Within ML-r2SCAN meta-GGA, tetragonal HfZr₃Ti₂Rh₆ in P4/n is found to have a lowest plasmon of 11.6 eV.
Within ML-r2SCAN meta-GGA, hexagonal Hf₃Co₂Sn₃ in P6̄2m is found to have a lowest plasmon of 16.5 eV.
Within ML-r2SCAN meta-GGA, cubic Pd₃InC in Pm3̄m is found to have a lowest plasmon of 13.2 eV.
Within ML-r2SCAN meta-GGA, rhombohedral Ca₁₀P₃Ir₆Pd₉N₂ in R3̄m is found to have a lowest plasmon of 12.5 eV.
orthorhombic AlSn₂ in Imma was studied in ML-r2SCAN meta-GGA, where its lowest plasmon equals 14.0 eV.
Within ML-r2SCAN meta-GGA, Sc16InSi3Ru4 in C2/c is found to have a lowest plasmon of 14.1 eV.
Within ML-r2SCAN meta-GGA, orthorhombic BiGaIn₂Sn in Imm2 is found to have a lowest plasmon of 12.3 eV.
Within ML-r2SCAN meta-GGA, tetragonal SnMg₂Rh in P4/mmm is found to have a lowest plasmon of 13.8 eV.
Within ML-r2SCAN meta-GGA, orthorhombic WRh₃Ir₂ in Pmmn is found to have a lowest plasmon of 11.4 eV.
Within ML-r2SCAN meta-GGA, tetragonal Mg₅In₄Bi₄ in I4/m is found to have a lowest plasmon of 12.0 eV.
Within ML-r2SCAN meta-GGA, Sr8Ga4PPt24N3 in P3m1 is found to have a lowest plasmon of 12.8 eV.
orthorhombic Ba₄Zr₂Ga₂Rh₂C₂N in Amm2 was studied in ML-r2SCAN+rVV10, where its lowest plasmon equals 10.7 eV.
tetragonal Ni₂RhZn₄ in I4/mmm was studied in ML-r2SCAN meta-GGA, where its lowest plasmon equals 12.9 eV.
hexagonal ScRh₂ in P6₃/mmc was studied in ML-r2SCAN meta-GGA, where its lowest plasmon equals 9.5 eV.
orthorhombic La₃MgIn₂ in Cmmm was studied in ML-r2SCAN meta-GGA, where its lowest plasmon equals 11.2 eV.
Within ML-r2SCAN meta-GGA, monoclinic NdGd₆Th₈In₃ in C2/m is found to have a lowest plasmon of 13.1 eV.